Read every value below as a machine-learned estimate of what the stated method would give, not as a calculation or measurement. Some random noise has been added.

For the Ni interstitial placed at the Hf5Ge3 (Mn5Si3 type)-on-Si(001) interface (remark: an idealized interface), the ML-predicted r2SCAN energy of segregation (dopant at the optimal interface site minus dopant in the semiconductor) is -1.73 eV.
Within the ML-predicted r2SCAN approximation, the dopant segregation energy (positive if the dopant prefers the semiconductor interior to every interface site) for an interstitial Ti atom at the boundary between Si(110) and a film of Pd (fcc) (remark: an idealized interface) takes the value about -1.7 eV.
For an interface between YCu5 and Si(001) containing Sc at an interstitial site (remark: an idealized interface), the energy of segregation (dopant at the optimal interface site minus dopant in the semiconductor) at the ML-predicted r2SCAN level of theory is -2.4 eV.
The entry for amorphous SnO2 on Si(001) with an extra S atom between lattice sites at the interface (remark: an idealized interface; a learned potential made the glass) records the ML-predicted r2SCAN bulk-to-interface transfer energy (dopant energy at the best interface site minus that in the semiconductor) as -2.14 eV.
If you need the segregation energy (energy change on moving the dopant from inside the semiconductor to its most stable interface site) for the Se-on-Si substitution at the interface of Ta2Co (relaxed from COD 1524529) on Si(111) (remark: an idealized interface), ML-predicted r2SCAN gives about -1.9 eV.
We report the ML-predicted r2SCAN interfacial segregation energy (energy at the preferred interface site, taking the semiconductor interior as zero) for the Ag_i defect at the interface that SiGe(001) forms with Yb3Ge5 (remark: an idealized interface) as -2.07 eV.
The ML-predicted r2SCAN number for the segregation energy (energy change on moving the dopant from inside the semiconductor to its most stable interface site) of the Ga-on-Si substitution at an interface site in the TaC (rock salt)/SiGe(110) stack (remark: an idealized interface) is about -0.1 eV.
Method: ML-predicted r2SCAN; property: interfacial dopant segregation energy; structure: the La/Si(111) interface with a single Nb interstitial (remark: an idealized interface); value: -1.9 eV.
